Approximate values: calculated results with some random noise added.

In the approximate DFT-r2SCAN description of diffusion of the Co(Ti)-V(Ti) complex in hcp Ti (remark: The search reached its limit of time before it had tried every likely hop, so a lower path is likelier than usual), the diffusion activation energy is about 2.98 eV.
We consider substitutional S on Ge site 7 (4 Ti and 1 Ge neighbors) in the film of the amorphous Ti0.50Ge0.50/Ge contact (sample 2), for which the approximate r2SCAN (Ansatz, on VASP's structure) segregation energy with respect to a bulk site is -3.2 eV.
We report the approximate HSE06 with spin–orbit coupling valence band discontinuity ΔEv (positive if higher in MgSe0.8125Te0.1875) for the interface of MgTe0.1875Se0.8125 with Hg0.625Cd0.375S0.875Te0.125 grown on InP(001) as -0.29 eV.
Approximate DFT-HSE06 predicts the pair binding energy (EF at the CBM, > 0 is attractive) for the Au–Cr complex (Au(Si)–Cr(i)) in Si-I to be 1.32 eV.
The short answer is that the approximate DFT-r2SCAN segregation free energy at grain boundaries (ΔF_seg) for Ru in the Ti matrix (T = 400 K) is about -0.80 eV.
Within approximate HSE06 with spin–orbit coupling, the conduction band discontinuity ΔEc (positive if higher in GaAs) for the interface of In0.5625Al0.1875Ga0.25P with GaAs grown on GaAs(001) comes to -0.21 eV.
According to approximate HSE06 with spin–orbit coupling, the segregation energy with respect to a bulk site for silicon contacted by amorphous Ti0.50Si0.50 (sample 14) with P in place of Si at site 1 of plane 3 (4 neighboring Si atoms) equals about -0.38 eV.
For a Sc2O2S(0001) [P63/mmc]/LaYO3(110) [Pnma] stack, the work of separation per unit area expected from approximate r2SCAN+rVV10 is about 0.95 J/m^2.
In approximate DFT-r2SCAN, the site-energy difference ΔE (Al0.25Ga0.75As interior − GaAs interior) associated with Sc in place of Al or Ga at the interface of Al0.25Ga0.75As on GaAs(001) (1.56×10¹⁴ per cm²) is -0.1 eV.
Going by approximate r2SCAN+rVV10 with HSE06 band edges, the φBp for the HfN(100)–PdSe2 monolayer interface (remark: the sheet didn't stay whole; this method failed a lab check: a barrier's change between two contacts, against spectra) should be about 1.69 eV.
Modelling a Σ13(134) grain boundary in Ir with substitutional Cl at the loose site with approximate DFT-r2SCAN, one finds that the segregation energy per defect is about -2.68 eV.
